Learned estimates of DFT results:

FeV<sub>5</sub>Si<sub>2</sub> in P-4m2 / ML-r2SCAN, quasi-harmonic to first order / r²SCAN orientation-averaged coefficient of linear thermal expansion at 300 K: 7.4 ×10⁻⁶ K⁻¹
Ru<sub>6</sub>ScGe<sub>6</sub> in Cmce / ML-r2SCAN, quasi-harmonic to first order / r²SCAN orientation-averaged coefficient of linear thermal expansion at 300 K: 8.9 ×10⁻⁶ K⁻¹
Pd<sub>6</sub>CeCa<sub>5</sub> in Cmmm / ML-DFT-r2SCAN / orientation-averaged linear expansion coefficient α(300 K): 16.0 ×10⁻⁶ K⁻¹
ScTaVGe in F-43m / ML-r2SCAN, quasi-harmonic to first order / r²SCAN orientation-averaged coefficient of linear thermal expansion at 300 K: 9.6 ×10⁻⁶ K⁻¹
Co<sub>6</sub>Fe<sub>2</sub>Al<sub>8</sub>NbSc in Pmmm / ML-r2SCAN, quasi-harmonic to first order / r²SCAN orientation-averaged coefficient of linear thermal expansion at 300 K: 9.6 ×10⁻⁶ K⁻¹
KNaSr4Re2O12 in Cm / ML-r2SCAN, quasi-harmonic to first order / r²SCAN orientation-averaged coefficient of linear thermal expansion at 300 K: 14.0 ×10⁻⁶ K⁻¹
AcTlTeO<sub>6</sub> in P-31c / ML-DFT-r2SCAN / orientation-averaged linear expansion coefficient α(300 K): 4.7 ×10⁻⁶ K⁻¹
WBi<sub>2</sub>Ra<sub>4</sub>O<sub>12</sub> in P-1 / ML-r2SCAN, quasi-harmonic to first order / r²SCAN orientation-averaged coefficient of linear thermal expansion at 300 K: 11.2 ×10⁻⁶ K⁻¹
Al<sub>3</sub>Ta<sub>3</sub>Zr in P-6m2 / ML-r2SCAN, quasi-harmonic to first order / r²SCAN orientation-averaged coefficient of linear thermal expansion at 300 K: 7.1 ×10⁻⁶ K⁻¹
Ti<sub>7</sub>Ta<sub>2</sub>C<sub>10</sub> in R3 / ML-DFT-r2SCAN / orientation-averaged linear expansion coefficient α(300 K): 6.0 ×10⁻⁶ K⁻¹
W<sub>2</sub>MgLi<sub>2</sub>O<sub>8</sub> in P-1 / ML-DFT-r2SCAN / orientation-averaged linear expansion coefficient α(300 K): 13.9 ×10⁻⁶ K⁻¹
AgZr<sub>3</sub>N in Cmcm / ML-DFT-r2SCAN / orientation-averaged linear expansion coefficient α(300 K): 7.8 ×10⁻⁶ K⁻¹
Hg3O2(BF4)I2 in P21/c / ML-r2SCAN, quasi-harmonic to first order / r²SCAN orientation-averaged coefficient of linear thermal expansion at 300 K: 20.0 ×10⁻⁶ K⁻¹
AgYO<sub>2</sub> in P6<sub>3</sub>/mmc / ML-r2SCAN, quasi-harmonic to first order / r²SCAN orientation-averaged coefficient of linear thermal expansion at 300 K: 3.4 ×10⁻⁶ K⁻¹
CaLi<sub>6</sub>Br<sub>8</sub> in Fm-3m / ML-r2SCAN, quasi-harmonic to first order / r²SCAN orientation-averaged coefficient of linear thermal expansion at 300 K: 37.2 ×10⁻⁶ K⁻¹
Ti<sub>2</sub>ON in P6<sub>3</sub>/mmc / ML-r2SCAN, quasi-harmonic to first order / r²SCAN orientation-averaged coefficient of linear thermal expansion at 300 K: 7.6 ×10⁻⁶ K⁻¹